Estimated by a model fitted to DFT

## film of Co(0001) on Nb<sub>2</sub>C(0001)
ML-predicted r²SCAN+rVV10 results
remark: this method has passed no lab check, and failed one on pairs that react
work of interfacial separation per unit area: 5.18 J m⁻²

## Fm-3m Rh(111) on Cmc21 Gd3GaO6(110)
ML-predicted r²SCAN+rVV10 results
remark: this method failed a lab check: work of separation
interface separation energy: 1.5 J m⁻²

## ScPt(110) [Pm-3m]/CaMg<sub>2</sub>Sb<sub>2</sub>(0001) [P-3m1]
ML-predicted r²SCAN+rVV10 results
remark: this method failed a lab check: work of separation
interface separation energy: 1.37 J m⁻²

## Ta<sub>2</sub>C(10-10) [P-3m1]/TiSi(210) [Pnma]
ML-predicted r²SCAN+rVV10 results
interface separation energy: 4.88 J m⁻²

## Ni<sub>2</sub>In<sub>3</sub>(01-11) [P-3m1]/Zn(0001) [P6<sub>3</sub>/mmc]
ML-predicted r²SCAN+rVV10 results
interface separation energy: 1.73 J m⁻²

## MgO(100) [Fm-3m]/NaInSe<sub>2</sub>(10-14) [R-3m]
ML-predicted r²SCAN+rVV10 results
interface separation energy: 0.41 J m⁻²

## TmIn<sub>3</sub>(110) [Pm-3m]/RbO(011) [Immm]
ML-predicted r²SCAN+rVV10 results
remark: this method failed a lab check: work of separation
interface separation energy: 0.69 J m⁻²

## Ta(110) [Im-3m]/Ta<sub>2</sub>Te<sub>3</sub>(20-1) [C2/m]
ML-predicted r²SCAN+rVV10 results
interface separation energy: 1.47 J m⁻²

## Ir(111) [Fm-3m]/LaSF(001) [P4/nmm]
ML-predicted r²SCAN+rVV10 results
remark: this method failed a lab check: work of separation
interface separation energy: 1.82 J m⁻²

## Cmcm BaZnOS(010) on P-3m1 BaMg2Bi2(10-11)
ML-predicted r²SCAN+rVV10 results
interface separation energy: 0.43 J m⁻²

## HoRh(111) [Pm-3m]/NbIr<sub>3</sub>(111) [Pm-3m]
ML-predicted r²SCAN+rVV10 results
interface separation energy: 3.97 J m⁻²

## Pm-3m FeRh(100) on P6/mmm BaAg5(0001)
ML-predicted r²SCAN+rVV10 results
interface separation energy: 2.49 J m⁻²

## BaH<sub>2</sub>(100) [Pnma]/La<sub>2</sub>O<sub>2</sub>S(01-11) [P-3m1]
ML-predicted r²SCAN+rVV10 results
interface separation energy: 0.97 J m⁻²

## InAs(110) [F-43m]/CaMg<sub>2</sub>Bi<sub>2</sub>(0001) [P-3m1]
ML-predicted r²SCAN+rVV10 results
interface separation energy: 0.74 J m⁻²

## W(100) [Im-3m]/HfGe<sub>2</sub>(001) [Cmcm]
ML-predicted r²SCAN+rVV10 results
interface separation energy: 4.59 J m⁻²

## Nb(100) [Im-3m]/MnPd(001) [P4/mmm]
ML-predicted r²SCAN+rVV10 results
interface separation energy: 4.06 J m⁻²

## Ni(110) [Fm-3m]/SrMnO<sub>3</sub>(110) [Pm-3m]
ML-predicted r²SCAN+rVV10 results
remark: this method failed a lab check: work of separation
interface separation energy: 2.08 J m⁻²

## P63/mmc SrCuAs(10-12) on P42/m La2Pd2O5(100)
ML-predicted r²SCAN+rVV10 results
interface separation energy: 1.18 J m⁻²

## RhSi(100) [P2<sub>1</sub>3]/Hf<sub>2</sub>Si(001) [I4/mcm]
ML-predicted r²SCAN+rVV10 results
interface separation energy: 4.36 J m⁻²

## Ti(0001) [P6<sub>3</sub>/mmc]/MgBr<sub>2</sub>(0001) [P-3m1]
ML-predicted r²SCAN+rVV10 results
remark: this method failed a lab check: work of separation
interface separation energy: 0.28 J m⁻²

## Nb<sub>3</sub>Te(100) [Pm-3n]/Ta<sub>3</sub>N<sub>5</sub>(110) [Cmcm]
ML-predicted r²SCAN+rVV10 results
remark: this method failed a lab check: work of separation
interface separation energy: 2.77 J m⁻²

## Cu<sub>3</sub>Al(021) [Pmmn]/C(111) [Fd-3m]
ML-predicted r²SCAN+rVV10 results
remark: this method failed a lab check: work of separation
interface separation energy: 4.25 J m⁻²

## Pmmn Cu3Ge(001) on P63/mmc Ti2GaN(0001)
ML-predicted r²SCAN+rVV10 results
interface separation energy: 4.13 J m⁻²

## R-3m PtCoO2(01-12) on Pnnm OsP2(101)
ML-predicted r²SCAN+rVV10 results
remark: this method failed a lab check: work of separation
interface separation energy: 2.32 J m⁻²

## ScRh<sub>3</sub>(100) [Pm-3m]/Ge(110) [Fd-3m]
ML-predicted r²SCAN+rVV10 results
remark: this method failed a lab check: work of separation
interface separation energy: 4.21 J m⁻²

## Cu<sub>3</sub>Al(001) [Pmmn]/Mo<sub>3</sub>Si(110) [Pm-3n]
ML-predicted r²SCAN+rVV10 results
interface separation energy: 4.1 J m⁻²

## F-43m CuI(110) on R-3 MnTiO3(10-14)
ML-predicted r²SCAN+rVV10 results
interface separation energy: 0.4 J m⁻²

## I41/amd Sn(100) on Fm-3m Li2Se(110)
ML-predicted r²SCAN+rVV10 results
remark: this method failed a lab check: work of separation
interface separation energy: 0.51 J m⁻²

## BaAgP(10-10) [P6<sub>3</sub>/mmc]/Ge(100) [Fd-3m]
ML-predicted r²SCAN+rVV10 results
interface separation energy: 1.39 J m⁻²

## Cr<sub>5</sub>B<sub>3</sub>(112) [I4/mcm]/ZrS<sub>2</sub>(0001) [P-3m1]
ML-predicted r²SCAN+rVV10 results
remark: this method failed a lab check: work of separation
interface separation energy: 2.41 J m⁻²

## Na(110) on HfSi2(101) (C49 structure)
ML-predicted r²SCAN+rVV10 results
remark: this method has passed no lab check, and failed one on pairs that react
work of interfacial separation per unit area: 1.12 J m⁻²

## Zn<sub>3</sub>P<sub>2</sub>(001) [P4<sub>2</sub>/nmc]/BaSnO<sub>3</sub>(100) [Pm-3m]
ML-predicted r²SCAN+rVV10 results
interface separation energy: 1.09 J m⁻²